Estimates, from a fitted model

# ML-estimated Debye temperature [kelvin]; ML-estimated shear modulus G [GPa]
Pt3Bi4Pr3, 176, 28.7
CaGa2P4O14, 549, 50
Mg2Sb2S7, 255, 18.7
Fe2Zr6O (P-62m, no. 189), 309, 49.0
CuNi2Se2, 257, 32.1
Cu3Co2O6, 415, 55
Sn2Co3S6, 319, 37.0
PtITi, 169, 21.0
Co10V2Er, 405, 75
BaSb2Pd2, 221, 27.3
Cu7Al3, 401, 57
Ti0.96W0.04B2, 1157, 264
N2Pd3B, 294, 48.0
Au2Pd2Mo2YYb, 207, 43.4
Ba0.96Ca0.04Ga3, 265, 29.6
CaGe3Mo, 342, 61
Zr2Cl, 291, 36.8
Pb3Zr, 135, 17.8
Y2RuSi3, 414, 71
Pd3LaSi2, 296, 48.3
Pd2Bi2Pr, 160, 21.5
Cu1.21Rh0.057Pd0.655Au0.078, 296, 48.7
Ba0.92Ni4Sb10.9Sn1.1, 255, 42.7
YMg2Au9, 183, 34.3
WFeF6, 258, 18.8
LuClNi4, 312, 50
LuSn1.66Si0.01, 220, 36.2
Ni2MoAl3, 465, 80
PPbS2, 188, 15.7
AlLuLi4, 284, 15.7
CsNO2, 155, 6.2
Be2Mn2SiS7, 392, 31.8